Values estimated by a neural network for materials that may not exist:

crystal & symmetry & system & functional & remark & result \\
\hline
AgMg(110) on Si2N2O(010) (sinoite structure) & - & - & ML-r2SCAN+rVV10 with HSE06 band edges & - & n-type Schottky barrier 3.72 eV \\
In0.25Al0.375Ga0.375As/In0.125Ga0.875As0.4375Sb0.5625 on GaAs(001) & - & - & ML-HSE06 + spin-orbit coupling & this method failed a lab check & E_v(first layer) - E_v(second layer) -0.89 eV \\
CoSnTe3F & Pmm2 & (111) surface & ML-r²SCAN & - & workfunction 5.10 eV \\
BaO8Te3 & C2/c & - & ML-r2SCAN, quasi-harmonic to first order & - & α_V/3 at 300 K (r2SCAN) 10.9 10⁻⁶/K \\
amorphous Si71Mo15Y14 oxynitride with 32% N & - & - & ML-r2SCAN+rVV10 & a learned potential made the glass & energy of formation -2.37 eV atom⁻¹ \\
Cs2F5IPb & I4mm & - & ML-r2SCAN+rVV10 & - & valence-band hole effective mass 1.77 mₑ \\
fcc Ag(111)/triclinic In4Sn3O12(001) stack & - & - & ML-r2SCAN+rVV10 with HSE06 band edges & this method failed a lab check & n-type Schottky barrier -0.14 eV \\
non-crystalline Ge28Te35Se13S24 (at.%) & - & - & ML-r2SCAN+rVV10 & a learned potential made the glass & material density 4.37 g/cm^3 \\
crystalline Ba3TaN4/amorphous Al2O3 interface & - & - & ML-r²SCAN & a learned potential made the glass & unrelaxed work of adhesion 2.26 J/m2 \\
ordered Rb0.125Na0.875SbS2 & P222 & - & ML-HSE06 & - & estimated energy gap 2.11 eV \\
cubic PbS(110)/cubic BaZrO3(100) & - & - & ML-r2SCAN+rVV10 with HSE06 band edges & - & E_v(film) - E_v(substrate) 2.30 eV \\
crystalline NbScC2 on amorphous Al2O3 & - & - & ML-r²SCAN & a learned potential made the glass & unrelaxed work of adhesion 2.09 J/m2 \\
non-crystalline Si0.57Al0.33Sr0.1O1.017N0.479 & - & - & an ML model of a learned potential & - & mass density ρ_m 2.94 g/cm^3 \\
CoCu3Fe7Pt4 & R-3m & - & ML-r²SCAN & - & ρ(300 K) 7.6 μΩ·cm \\
SnGe2Si & I-42d & - & an ML model of an optimally tuned hybrid with spin-orbit coupling & - & estimated energy gap 0.81 eV \\
Au28CoPa7Pt2Zn21 & P-4m2 & - & ML-r²SCAN & - & ΔE_f -0.38 eV atom⁻¹ \\
IrRe7(001) slab & Pmma & - & ML-r²SCAN & - & workfunction 4.97 eV \\
interface of SrZrxTi1−xO3 (x = 0.5) with KNbO3 on KTaO3(001) & - & - & an ML model of a dielectric-dependent hybrid + spin-orbit coupling & this method failed a lab check & E_c(second layer) - E_c(first layer) -1.48 eV \\
GeHg2Se2Te2(30-1) slab & C2 & - & ML-r²SCAN & - & surface energy per unit area 0.26 J/m2 \\
KLa3Na2S8U & R-3m & temperature: 300 & ML-r2SCAN+rVV10 & - & average lattice thermal conductivity κ_L at 300 K without isotope scattering (Boltzmann transport equation, r2SCAN) 2.32 W/m·K \\
Ba2O4Zr(010) slab & Fddd & from the bulk band edges & ML-r²SCAN & - & ionization energy 5.27 eV \\
non-crystalline (Al2O3)0.87(Bi2O3)0.13 & - & - & ML-r2SCAN+rVV10 & a learned potential made the glass & Young's modulus 136 GPa \\
Tl4ZrS4 & P-421c & - & ML-r2SCAN+rVV10 & - & B_0 22.5 GPa \\
Cl6O18Rb2Zr & R-3 & - & ML-r²SCAN & - & shear modulus G 10.0 GPa \\